ML-r²SCAN+rVV10 gives amorphous Sb40Ge15Ga45 (remark: a learned potential made the glass) a formation energy relative to the pure elements of 0.06 eV per atom. ML-r²SCAN+rVV10 gives melt-quenched amorphous 68.4SiO<sub>2</sub>-25Al<sub>2</sub>O<sub>3</sub>-6.6Nb<sub>2</sub>O<sub>5</sub> (mol%) (remark: a learned potential made the glass) a formation energy relative to the pure elements of -3.00 eV per atom. ML-r²SCAN+rVV10 predicts that melt-quenched amorphous Ge<sub>48</sub>Te<sub>48</sub>S<sub>4</sub> (remark: a learned potential made the glass) has a formation energy relative to the pure elements of 0.05 eV per atom. ML-r²SCAN gives a-W<sub>59</sub>Si<sub>23</sub>Al<sub>18</sub> (remark: a learned potential made the glass) a formation energy relative to the pure elements of 0.12 eV per atom. ML-r²SCAN+rVV10 predicts that melt-quenched amorphous Si<sub>0.88</sub>Ba<sub>0.12</sub>O<sub>1.391</sub>N<sub>0.326</sub> (remark: a learned potential made the glass) has a formation energy relative to the pure elements of -2.61 eV per atom. ML-r²SCAN+rVV10 gives melt-quenched amorphous 65.2SnO<sub>2</sub>-12.4In<sub>2</sub>O<sub>3</sub>-13.5ZrO<sub>2</sub>-9SiO<sub>2</sub> (mol%) (remark: a learned potential made the glass) a formation energy relative to the pure elements of -2.07 eV per atom. ML-r²SCAN predicts that a-Ca<sub>32</sub>Zr<sub>49</sub>Ta<sub>19</sub> (remark: a learned potential made the glass) has a formation energy relative to the pure elements of 0.29 eV per atom. ML-r²SCAN+rVV10 predicts that melt-quenched amorphous 43.4ZnO-20.5La<sub>2</sub>O<sub>3</sub>-36.1GeO<sub>2</sub> (mol%) (remark: a learned potential made the glass) has a formation energy relative to the pure elements of -2.44 eV per atom. ML-r²SCAN+rVV10 predicts that melt-quenched amorphous Ga<sub>8</sub>Te<sub>54</sub>Se<sub>38</sub> (remark: a learned potential made the glass) has a formation energy relative to the pure elements of -0.03 eV per atom. ML-r²SCAN+rVV10 predicts that amorphous Ti55Co45 oxide (remark: a learned potential made the glass) has a formation energy relative to the pure elements of -2.71 eV per atom. ML-r²SCAN+rVV10 gives melt-quenched amorphous 54SnO<sub>2</sub>-24.8P<sub>2</sub>O<sub>5</sub>-21.2Ga<sub>2</sub>O<sub>3</sub> (mol%) (remark: a learned potential made the glass) a formation energy relative to the pure elements of -2.06 eV per atom. ML-r²SCAN gives a-Fe<sub>85</sub>Co<sub>9</sub>Ta<sub>6</sub> (remark: a learned potential made the glass) a formation energy relative to the pure elements of 0.12 eV per atom.